Surrogate-model predictions for materials that may not exist (not calculations):

Compound	Symmetry	System	Method	Remark	Result
Co3Os on amorphous ZrO2	-	-	ML-r2SCAN	a learned potential made the glass; this method failed a lab check	effective work function 4.43 eV
AlAs/AlP0.25As0.75 interface on Ge(110)	-	-	ML-HSE06 + spin-orbit coupling	this method failed a lab check	hole barrier from the first layer into the second layer 0.10 eV
O6SrY2Zr	#146	vacancy on the O sublattice	ML-DD-RSH-CAM	further charges may be stable	(+/0) charge transition level above the VBM 5.37 eV
OMnIn5	Cmmm	(110) surface	an ML model of the study of adsorption in HSE06 (starting from r2SCAN's structures)	-	energy of adsorption of H2O from the Heyd–Scuseria–Ernzerhof (HSE06) functional -0.29 eV